Predictions of a model fitted to DFT (not simulated directly):

When cubic Fe6Si4Pd2Pt15 (No. 217) is calculated with ML-r²SCAN, the formation energy is -0.42 eV/atom.
We ran ML-r²SCAN on tetragonal Ti3Co2Ir (No. 123) and found that its phonon-limited resistivity at 300 K is 31.4 μΩ cm.
We ran ML-r2SCAN+rVV10 on triclinic C13H11ClO3S (No. 2) and found that its mean electron effective mass is 7.5 m_e.
When triclinic C13H11NOSe (No. 2) is calculated with ML-r2SCAN+rVV10, the hole mass is 6.8 m_e.